Estimates, from a fitted model

Each compound, then its ML-estimated energy of formation [eV/atom]
C₃Y₇: -0.44
Si2H: 0.02
Sc₅Pd₃: -0.77
MnGeMoC: -0.14
F4Re: -2.12
PdAl₄: -0.41
YbAl: -0.41
RbPbI₁.₆Br₁.₄: -1.20
samarium oxyfluoride: -4.18
Li3ScF6: -3.63
Ca₂NbAsI₆: -1.22
Mg₆P₄PbBr₆: -1.17
CsO1.81N0.06: -1.09
CuH6SeO7 [Cc]: -0.95
P₂C₂O₂ [C2/m]: -0.41
Nd₃MnO₈: -2.98
CuSb: -0.03
In₃SiCl₉O₂₉: -0.42
lanthanum digermanide: -0.71
CsIO₂: -1.10
Cs2S3O10 [C2/c]: -1.79
BeAl: -0.02
Ho₃TiGa₁₀: -0.56
TbP₅Pb₄S₂O₂₄: -2.19